Surrogate-model predictions

ML-estimated HSE06 predicts that interstitial H with a single Br atom replacing C as its nearest neighbour in 3C-SiC (remark: shallow levels aren't counted) has a ε(+1/0) − E_V of 2.14 eV.

ML-estimated HSE06 gives the Cu_Al-Li_La pair in rhombohedral LaAlO3 (remark: shallow levels aren't counted) a ε(-3/-4) above the valence band maximum of 3.34 eV.

surrogate HSE06 predicts that the 1NN complex of the F_i defect with the O interstitial in baddeleyite (ZrO2) (remark: shallow levels aren't counted) has a ε(+1/-1) referenced to the valence band edge of 1.48 eV.

ML-HSE06 predicts that a complex of substitutional oxygen on the selenium sublattice and interstitial nickel in 2H-WSe2 in P63/mmc (remark: shallow levels aren't counted) has a transition level for +1/0 relative to the VBM of 0.74 eV.